Task: estimate the ML-HSE06 result for the Vac_{Sr} defect in ordered Sr₀.₈Ca₀.₂O [R3̄m, No. 166] (remark: further charges may be stable).
Answer: (+1/0) level relative to the valence band maximum 0.42 eV

Task: estimate the ML-DD-RSH-CAM result for the Vac_{F} defect in BaZnSbF [P4/nmm, No. 129] (remark: further charges may be stable).
Answer: (+1/0) level relative to the valence band maximum 0.82 eV

Task: estimate the ML-r²SCAN with HSE06 band edges result for the Vac_{In} defect in Ba₆La₄In₆O₂₁ [C2/m, No. 12] (remark: further charges may be stable).
Answer: (+1/0) level relative to the valence band maximum 0.76 eV

Q: What does ML-HSE06 give for the W_{Sb} defect in BiSbO₄ [C2/c, No. 15] (remark: further charges may be stable)?
A: The (+1/0) level relative to the valence band maximum is 3.32 eV.

Task: estimate the ML-HSE06 result for the Nd_{Cd} defect in ordered Hg₀.₅Cd₀.₅S [Pmn2₁, No. 31] (remark: further charges may be stable; 4f levels left out).
Answer: (+1/0) level relative to the valence band maximum 1.21 eV

Task: estimate the ML-DD-RSH-CAM result for S vacancy in LuScGa2Sn4S10 [P21/c] (remark: further charges may be stable).
Answer: (+1/0) level relative to the valence band maximum 1.25 eV

Q: What does ML-r²SCAN with HSE06 band edges give for Nb on Zr's site in CaZrS3 [Pnma] (remark: further charges may be stable)?
A: The (+1/0) level relative to the valence band maximum is 1.37 eV.

Task: estimate the ML-r²SCAN+rVV10 with HSE06 band edges result for the Vac_{Br} defect in TlGeBrF₂ [P2₁/m, No. 11] (remark: further charges may be stable).
Answer: (+1/0) level relative to the valence band maximum 2.44 eV

Q: What does ML-HSE06 give for O on N's site in SrAgN [P63/mmc] (remark: further charges may be stable)?
A: The (+1/0) level relative to the valence band maximum is 0.82 eV.

Task: estimate the ML-r²SCAN with HSE06 band edges result for Tb on Cu's site in YCuTeS [P21/c] (remark: further charges may be stable; 4f levels left out).
Answer: (+1/0) level relative to the valence band maximum 1.09 eV

Task: estimate the ML-HSE06 result for the Sb_{Rb} defect in RbSbTe₂ [R3̄m, No. 166] (remark: further charges may be stable).
Answer: (+1/0) level relative to the valence band maximum 1.01 eV

Task: estimate the ML-HSE06 result for the Mgᵢ defect in MgF₂ [Pnma, No. 62] (remark: further charges may be stable).
Answer: (+1/0) level relative to the valence band maximum 8.55 eV